# Estimates from a network trained on simulations for possibly hypothetical materials (not calculations)

Formula	Space group	Case	Functional	Formation energy of a pair of neighbouring anti-site defects [eV]
CsRh2Ge2	C2/m	Ge and Rh on each other's sites, charge: 0	ML-r²SCAN+rVV10	2.7
Gd2Si2O7	Fd-3m, No. 227	Gd–Si exchange defect, charge: 0	ML-DFT-r2SCAN	4.5